Mg2AuIn [P4/mmm], (101) surface
functional: ML-RPBE
hydrogen adsorption energy calculated with the RPBE functional: 0.12 eV

rhombohedral GaCr3HfSe8 (11-20) [R3m]
functional: ML-RPBE
oxygen adsorption energy calculated with the RPBE functional: 0.24 eV

tetragonal Mn5Te4S (100) [I-4m2]
functional: ML-DFT (r2SCAN)
meta-GGA (r2SCAN) adsorption energy for *F: -0.19 eV

orthorhombic Ge2TeS6 (221) [Cmmm]
functional: ML-RPBE
E_ads of OH (RPBE): 0.73 eV

cubic FeCu3 (221) [Pm-3m]
functional: ML-BEEF-vdW, on RPBE's structures
adsorption energy ΔE_S calculated with the BEEF-vdW functional: -1.77 eV

hexagonal La3Y2Sb3 (0001) [P63/mcm]
functional: ML-DFT (r2SCAN)
meta-GGA (r2SCAN) adsorption energy for *F: -3.52 eV

orthorhombic Ra(OH)Cl (112) [Pnma]
functional: ML-BEEF-vdW, on RPBE's structures
adsorption energy ΔE_O calculated with the BEEF-vdW functional: 2.37 eV

tetragonal SnV2P2O (001) [P4/mmm]
functional: ML-DFT (r2SCAN)
r2SCAN-calculated adsorption energy E_ads for H2O: -0.21 eV

orthorhombic NbWSi (101) [Pnma]
functional: ML-RPBE
nitrogen adsorption energy calculated with the RPBE functional: -1.59 eV

Mg2Ni6SnPd27 [Amm2], (001) surface
functional: ML-DFT (r2SCAN)
r2SCAN-calculated adsorption energy E_ads for CO: -1.78 eV

rhombohedral Li3Ni3Cs2 (0001) [R3m]
functional: ML-DFT (r2SCAN)
r2SCAN-calculated adsorption energy E_ads for CO: -0.84 eV

CuIn2PSe2 [I-4m2], (001) surface
functional: ML-DFT (r2SCAN)
r2SCAN-calculated adsorption energy E_ads for H2O: -0.37 eV

tetragonal PrNiPt2 (101) [P4/nmm]
functional: an ML model of the study of adsorption in HSE06 (starting from r2SCAN+rVV10's structures)
CO adsorption energy (HSE06): -2.08 eV

CuAuSb3 [P-6c2], (0001) surface
functional: ML-DFT (r2SCAN)
r2SCAN-calculated adsorption energy E_ads for NH3: -0.48 eV

tetragonal Ru3ZnGa2 (001) [P4/mmm]
functional: an ML model of the study of adsorption in HSE06+D4 (starting from r2SCAN's structures)
adsorption energy of hydrogen from HSE06 with the D4 dispersion correction: -0.83 eV

trigonal ReAu5Ir3Sb9 (10-11) [P-3]
functional: an ML model of the study of adsorption in HSE06+D4 (starting from r2SCAN's structures)
energy of adsorption of COOH from the D4-corrected HSE06 hybrid functional: -1.36 eV

CaZrO3 [Pnma], (121) surface
functional: ML-DFT (r2SCAN)
meta-GGA (r2SCAN) adsorption energy for *H: 0.79 eV

BiCuPtS2 [Cmc21], (001) surface
functional: an ML model of the study of adsorption in HSE06+D4 (starting from r2SCAN's structures)
adsorption energy of oxygen from HSE06 with the D4 dispersion correction: 1.73 eV

monoclinic Pt3Bi4 (310) [C2/m]
functional: ML-RPBE
hydrogen adsorption energy calculated with the RPBE functional: 0.11 eV

tetragonal Sr4AuGa (111) [P4/mmm]
functional: an ML model of the study of adsorption in HSE06+D4 (starting from r2SCAN's structures)
adsorption energy of hydrogen from HSE06 with the D4 dispersion correction: -0.68 eV

tetragonal KMgP (001) [P4/nmm]
functional: ML-RPBE
oxygen adsorption energy calculated with the RPBE functional: 1.05 eV

orthorhombic lanthanum(III) telluride (012) [Fddd]
functional: an ML model of the study of adsorption in HSE06+D4 (starting from r2SCAN's structures)
energy of adsorption of CO from the D4-corrected HSE06 hybrid functional: -0.56 eV

cubic YTh3As4 (100) [Pm-3m]
functional: ML-RPBE
E_ads of CH3 (RPBE): 0.79 eV

monoclinic TiNi14Si (001) [C2/m]
functional: ML-DFT (r2SCAN)
r2SCAN-calculated adsorption energy E_ads for NH2: -0.77 eV

Hf5P4 [I4/m], (100) surface
functional: ML-RPBE
hydrogen adsorption energy calculated with the RPBE functional: -0.39 eV

Zr3TeCl7 [P3m1], (11-20) surface
functional: an ML model of the study of adsorption in HSE06 (starting from r2SCAN+rVV10's structures)
CO adsorption energy (HSE06): -0.69 eV

NbFe2 [P63/mmc], (0001) surface
functional: ML-DFT (r2SCAN)
r2SCAN-calculated adsorption energy E_ads for CO: -2.39 eV

cubic yttrium nitride (100) [Fm-3m]
functional: ML-RPBE
oxygen adsorption energy calculated with the RPBE functional: 0.93 eV

cubic scandium monoselenide (100) [Fm-3m]
functional: ML-DFT (r2SCAN)
meta-GGA (r2SCAN) adsorption energy for *H: 0.08 eV

tetragonal Zr2CuSb3 (114) [P-4m2]
functional: an ML model of the study of adsorption in HSE06+D4 (starting from r2SCAN's structures)
adsorption energy of oxygen from HSE06 with the D4 dispersion correction: -1.23 eV

Ta4Fe3 [P6/mmm], (0001) surface
functional: ML-RPBE
oxygen adsorption energy calculated with the RPBE functional: -2.08 eV

orthorhombic barium oxide (100) [Pbcm]
functional: an ML model of the study of adsorption in HSE06 (starting from r2SCAN's structures)
E_ads(H) from HSE06: 0.33 eV